Compound, Theory, Remark, Work of separation [J m⁻²]
Pd(111) on CaTiO3(100) (orthorhombic perovskite structure), ML-r2SCAN+rVV10, this method failed a lab check, 1.09